Learned estimates of DFT results (not first-principles results).

With ML-DFT (r2SCAN), we obtain for La2MgTaTi2Nb3Rh3 (Pmm2, no. 25) an Im ε_inter at ħω = 0.75 eV of 63. Calculations on La4PbTeS2 (P2/m) with ML-r2SCAN+rVV10 yield a bare intraband plasma frequency ħω_p of 2.8 eV.